- amorphous La0.57B0.43O1.5: ML-r²SCAN (remark: a learned potential made the glass) static relative permittivity 16.9
- amorphous Ta0.4La0.32Si0.28O2.04: ML-r²SCAN (remark: a learned potential made the glass) static relative permittivity 15.2